ML-r2SCAN meta-GGA gives the CrW$_2$N$_3$(101) surface in Cmcm a workfunction of 4.45 eV. ML-r2SCAN meta-GGA gives the Pd$_5$Zn$_4$Al(102) surface in P4/mmm a workfunction of 4.71 eV.